Surrogate-model predictions

Within ML-HSE06, the (Mn_i–Si_Hf) defect complex in monoclinic hafnium oxide (P2_1/c, #14) is found to have a pair binding energy for neutral pair from neutral constituents (energy cost of separating the pair) of 1.29 eV.
The (Ti_Si–Al_C) defect complex in 3C-silicon carbide (F-43m, #216) was studied in ML-HSE06, where its pair binding energy for neutral pair from neutral constituents (energy cost of separating the pair) equals 0.58 eV.
Within ML-estimated HSE06, the (Na_i–N_i) defect complex in diamond cubic silicon is found to have a pair binding energy for (N_i-Na_i)⁺² from N_i⁺¹ + Na_i⁺¹ (energy cost of separating the pair) of 0.16 eV.
Within estimated HSE06, the (Nb_Ga–Mn_Ga) defect complex in wurtzite gallium nitride (P6_3mc, #186) is found to have a pair binding energy for neutral pair from neutral constituents (energy cost of separating the pair) of 1.97 eV.